# Values estimated by a neural network for real and hypothetical materials

With ML-HSE06 with spin–orbit coupling, we obtain for MgS1−xSex (x = 0.1875)/In0.1875Ga0.8125As0.875Sb0.125, (001) orientation, at the in-plane lattice constant of GaAs an estimated band gap of In0.1875Ga0.8125As0.875Sb0.125 of 0.82 eV.
With ML-HSE06 with spin–orbit coupling, we obtain for InxGa1−xN (x = 0.125)/AlxGa1−xN (x = 0.9375), (0001) orientation, at the in-plane lattice constant of ZnO an estimated band gap of Al0.9375Ga0.0625N of 4.52 eV.
With ML-HSE06 with spin–orbit coupling, we obtain for MgSe0.8125Te0.1875/In0.8125Al0.125Ga0.0625As on InP(001) an estimated band gap of In0.8125Al0.125Ga0.0625As of 0.65 eV.
Calculations on Zn0.25Mg0.75S0.5Te0.5/InxGa1−xAs (x = 0.625), (001) orientation, at the in-plane lattice constant of InP with ML-HSE06 with spin–orbit coupling yield an estimated band gap of In0.625Ga0.375As of 0.545 eV.
Calculations on In0.1875Al0.125Ga0.6875As/AlxGa1−xP (x = 0.3125), (001) orientation, at the in-plane lattice constant of GaAs with ML-HSE06 with spin–orbit coupling yield an estimated band gap of Al0.3125Ga0.6875P of 1.74 eV.
Calculations on Si1−xGex (x = 0.65625)/Si1−xGex (x = 0.4375), (001) orientation, at the in-plane lattice constant of Si with ML-HSE06 with spin–orbit coupling yield an estimated band gap of Si0.5625Ge0.4375 of 0.81 eV.
Calculations on InAs/Al0.5Ga0.5As0.5Sb0.5, (110) orientation, at the in-plane lattice constant of InAs with ML-HSE06 with spin–orbit coupling yield an estimated band gap of Al0.5Ga0.5As0.5Sb0.5 of 0.88 eV.
With ML-HSE06 with spin–orbit coupling, we obtain for GaN/InxGa1−xN (x = 0.1875), (0001) orientation, at the in-plane lattice constant of AlN an estimated band gap of In0.1875Ga0.8125N of 2.32 eV.
With ML-HSE06 with spin–orbit coupling, we obtain for In0.1875Al0.1875Ga0.625N/AlxGa1−xN (x = 0.3125), (10−10) orientation, at the in-plane lattice constant of In0.25Al0.75N an estimated band gap of Al0.3125Ga0.6875N of 3.70 eV.
With ML-HSE06 with spin–orbit coupling, we obtain for GaAs1−xSbx (x = 0.5)/InxAl1−xAs (x = 0.25), (001) orientation, at the in-plane lattice constant of In0.875Al0.125As an estimated band gap of In0.25Al0.75As of 1.45 eV.
Calculations on ZnTe/Al0.75Ga0.25As0.6875Sb0.3125, (001) orientation, at the in-plane lattice constant of AlAs0.9375P0.0625 with ML-HSE06 with spin–orbit coupling yield an estimated band gap of Al0.75Ga0.25As0.6875Sb0.3125 of 1.39 eV.
With ML-HSE06 with spin–orbit coupling, we obtain for Al0.1875Ga0.8125As0.9375Sb0.0625/Hg0.0625Zn0.9375S0.0625Se0.9375, (001) orientation, at the in-plane lattice constant of Si0.75Ge0.25 an estimated band gap of Hg0.0625Zn0.9375S0.0625Se0.9375 of 1.96 eV.
Calculations on ZnxMg1−xS (x = 0.1875)/GaP, (001) orientation, at the in-plane lattice constant of InP with ML-HSE06 with spin–orbit coupling yield an estimated band gap of GaP of 0.85 eV.
Calculations on In0.75Ga0.25As0.8125Sb0.1875/ZnxCd1−xTe (x = 0.5625), (001) orientation, at the in-plane lattice constant of GaSb with ML-HSE06 with spin–orbit coupling yield an estimated band gap of Zn0.5625Cd0.4375Te of 1.56 eV.
With ML-HSE06 with spin–orbit coupling, we obtain for GaAs0.25P0.75/Al0.25Ga0.75As0.6875Sb0.3125 on GaAs(001) an estimated band gap of Al0.25Ga0.75As0.6875Sb0.3125 of 1.24 eV.
Calculations on In0.25Al0.1875Ga0.5625As/AlAs1−xPx (x = 0.25), (001) orientation, at the in-plane lattice constant of AlAs with ML-HSE06 with spin–orbit coupling yield an estimated band gap of AlAs0.75P0.25 of 1.93 eV.